compound, functional, interface energy [J/m^2]
silicon(111) covered by HfGa3, ML-DFT-r2SCAN, 1.0
Er on CdTe(001), ML-DFT-r2SCAN, -1.7
diamond(100) covered by magnesium, ML-DFT-r2SCAN, 3.5
indium phosphide (110) covered by Ta3Sn, ML-DFT-r2SCAN, 0.5